{"compound": "P21/c Pt5Se4(001) on P4/nmm LaCuOS(102), fit 2", "method": "ML-r2SCAN+rVV10", "interface dipole potential step ΔV [eV]": 1.41}
{"compound": "hexagonal CaZr9Fe7Co3As", "space_group": "P-6m2, #187", "method": "ML-DFT (r2SCAN)", "largest sphere-integrated spin magnetisation [Bohr magnetons]": 2.25}
{"compound": "orthorhombic Sr3Mg4Si4", "space_group": "Immm, #71", "method": "ML-DFT (r2SCAN)", "elastic stiffness constant C44 [GPa]": 40.5}
{"compound": "Ca2Au3Ga5", "space_group": "Ibam", "method": "ML-DFT (r2SCAN)", "interband ε2 at 1 eV": 31.5}